To the reader: each result here is what a machine-learned model estimates the named functional would give, not a calculation or measurement. Some random noise has been added.

Method: ML-estimated r2SCAN+rVV10; property: relaxed work of adhesion; structure: SrO-terminated SrTiO3(001) (cubic perovskite type) coated with Ni(001), with 10.5 atoms/nm² of sulfur at the boundary (remark: this method failed a lab check: a work of adhesion's change between two substrates); value: about 0.7 J/m2.
Based on ML-estimated r2SCAN+rVV10, the work of separation (relaxed, with the impurity staying on whichever surface gives the lower energy) for Ti2N(101) (anti-rutile type) covered first with 3.5e14 chlorine atoms per square centimetre and then with Bi(0001) (remark: this method has passed no lab check, and failed one on pairs that react) is estimated at 0.46 J/m2.
[ML-estimated DFT (r2SCAN)] The relaxed separation energy per unit area for Au(111) on ZrO2(110) (polar orthorhombic hafnia structure) with phosphorus at 0.60 monolayer coverage between them (remark: not checked against measurements) is 0.71 J/m2.
ML-estimated r2SCAN+rVV10 puts the relaxed work of separation for the Pd(111)/HfO2(210) (polar orthorhombic hafnia structure) interface with sulfur impurities at 2.6e14 cm⁻² (remark: this method failed a lab check: a work of adhesion's change between two substrates) at about 0.9 J/m2.
For Ru(0001) in contact with SrO(110) (rock salt type) across an interface containing oxygen at 8.9 atoms per nm² (remark: this method failed a lab check: a work of adhesion's change between two substrates), the ML-estimated r2SCAN+rVV10 relaxed work of separation is 1.12 J/m2.
ML-estimated DFT (r2SCAN) | HfO2(111) (baddeleyite structure) coated with Pd(111), with 0.93 ML of boron at the boundary (remark: not checked against measurements) | work of separation (relaxed, with the impurity staying on whichever surface gives the lower energy) | about 0.85 J/m2
For the Ni(111)/ZrO2(101) (tetragonal zirconia structure) boundary decorated with a sheet density of 6.6e14 sulfur atoms per cm² (remark: this method failed a lab check: a work of adhesion's change between two substrates), the ML-estimated r2SCAN+rVV10 relaxed interfacial work of separation is about 0.4 J/m2.
With the ML-estimated DFT (r2SCAN) functional, the work of separation (relaxed separated slabs minus the joined interface, per unit area, with the impurity on its preferred side) for the Au(111)/SnO2(101) (rutile type) junction incorporating 5.5e14 atoms/cm² of sulfur (remark: not checked against measurements) works out to 0.2 J/m2.
In this work, the relaxed interfacial work of separation for the Pt(001)/TiSi2(001) (C54 structure) interface after the addition of 3.4 nitrogen atoms per square nanometre (remark: not checked against measurements) at the ML-estimated DFT (r2SCAN) level is 3.9 J/m2.
The ML-estimated DFT (r2SCAN) functional places the relaxed separation energy per unit area for an overlayer of Mo(110) on CoSi(110) (FeSi type) with 1.1e15 manganese atoms per square centimetre at the buried interface (remark: not checked against measurements) at 4.5 J/m2.
ML-estimated DFT (r2SCAN) predicts the work of separation (relaxed separated slabs minus the joined interface, per unit area, with the impurity on its preferred side) for the Ru(0001)/MoO2(010) (tugarinovite type) interface with 2.5e14 hydrogen atoms per square centimetre (remark: not checked against measurements) to be about 1.1 J/m2.
ML-estimated r2SCAN+rVV10 relaxed work of separation (cost per unit area of detaching the film, with the impurity on the more favourable face) for the Ru(0001)/YVO4(100) (zircon type) junction incorporating boron at 2.2 atoms per nm² (remark: this method failed a lab check: a work of adhesion's change between two substrates): 1.13 J/m2.
The ML-estimated DFT (r2SCAN) data give the interfacial work of separation (both surfaces relaxed, impurity retained by the one that binds it more strongly) for an overlayer of Ta(110) on NaCl(001) (rock salt type) with 7.1e14 oxygen atoms per square centimetre at the buried interface (remark: not checked against measurements) as 0.15 J/m2.
Question: For Rh(001) on B-terminated NbB2(0001) (aluminium diboride type) with boron at a dose of 9.4e14 cm^-2 between them (remark: this method has passed no lab check, and failed one on pairs that react), what is the relaxed work of separation (cost per unit area of detaching the film, with the impurity on the more favourable face) in ML-estimated r2SCAN+rVV10? Answer: about 2.8 J/m2.
